Surrogate-model predictions

rhombohedral Ti5Al2C3(0001) on top of γ′-Cu3Al(001) by ML-r2SCAN+rVV10 -> work of separation 4 J m-2